Learned estimates of DFT results for real and hypothetical materials.

* MgSb (space group No. 61): ML-r2SCAN+rVV10 hole mass 0.5 m_e
* Zr₅TaP₃ (space group No. 71): ML-r2SCAN formation energy -1.1 eV/atom
* amorphous Al15.9Si12.4Sr8.4Y7.5O31.3N24.6: ML-r2SCAN+rVV10 (remark: a learned potential made the glass) formation energy -2.4 eV/atom
* a-ZrO₂ covered by Au₃La: ML-r2SCAN (remark: a learned potential made the glass) unrelaxed work of separation 2.2 J/m²